Approximate values: calculated results with some random noise added.

Estimated grain boundary segregation energy per defect for the Cu Σ5(310) grain boundary with C at interstitial site 1 (approximate r²SCAN (Ansatz, relaxing)): -0.95 eV.
The approximate r²SCAN functional places the grain boundary segregation energy per defect for Ir Σ11(113) with H_i at GB site 1 at about -0.28 eV.
For a Σ17(223) grain boundary in Cu with S for its roomy atom, the grain boundary segregation energy per defect at the approximate r²SCAN level of theory is about 0.24 eV.
When the Σ5(210) GB of Ir with the loose-site Ir atom replaced by Cl is treated with approximate r²SCAN (Ansatz, on a learned potential's structure, mesh ang: 24), the grain boundary segregation energy per defect is -2.39 eV.
Going by approximate r²SCAN, the grain boundary segregation energy per defect for a Σ9(114) grain boundary in W with N in hole 1 should be about -2.31 eV.
The approximate r²SCAN grain boundary segregation energy per defect for a Σ17(410) copper grain boundary with oxygen atoms occupying interstices 1 and 2 is about -1.62 eV.
The value we adopt for the approximate r²SCAN grain boundary segregation energy per defect of Cu Σ11(113) with O_i at GB site 1 is -0.89 eV.
For a Σ27(115) grain boundary in Co with Si for its tight atom, the approximate r²SCAN grain boundary segregation energy per defect is about -0.1 eV.
